Predictions of a model fitted to DFT.

| crystal | symmetry | case | method | result |
|---|---|---|---|---|
| ZnFeON | Pmc21 | at 300 K | ML-r2SCAN | lattice contribution to the thermal conductivity with 100 nm grains 9.6 W m⁻¹ K⁻¹ |
| orthorhombic Gd₂Ni₂O₅ | Cmmm, no. 65 | - | ML-r2SCAN+U | mean-field ordering temperature 190 K |
| LiGaTiGeO6 | P1 | - | ML-r2SCAN | vibrational free energy at 200 K 66.8 meV per atom |
| rhombohedral K₄UPu₃S₈ | R3̄m, no. 166 | - | ML-r2SCAN+rVV10 | second-order elastic constant C12 28 GPa |
| orthorhombic Li₃RhH₆ | Pnma, no. 62 | - | ML-r2SCAN shifted to the HSE06 gap | n∞ 2.02 |
| Eu2LuTaO6 | P21/c | - | ML-r2SCAN shifted to the HSE06 gap | refractive index nc at 589 nm 2.44 |
| monoclinic La₈MgCd₃Te₁₂ | Cm, no. 8 | - | ML-r2SCAN | figure of merit ρλ along the optimal transport axis 35.8 ×10⁻¹⁶ Ω m² |
| Ba3Zn2In | P4/mmm | - | ML-r2SCAN | maximum plasma energy ħω_p 4.32 eV |
| Ima2 Ba2In2O5(100) on Pa-3 ZnSe2(100) | - | - | ML-r2SCAN+rVV10 | potential step due to the interface dipole -0.21 eV |
| monoclinic Hf₄Mg₁₅Zn₆Sn₆Pt | Pm, no. 6 | - | ML-r2SCAN | bulk resistivity times mean free path along the axis where the product is largest 81 ×10⁻¹⁶ Ω m² |
| tetragonal Ca₈Sb₄Te₃As₉Rh₁₆ | P4̄m2, no. 115 | - | ML-r2SCAN | DOS at EF with SOC 0.457 per eV per atom |
| Sr4Bi2Ir3 | P-3m1 | - | ML-r2SCAN+rVV10 | DOS(EF) 0.472 per eV per atom |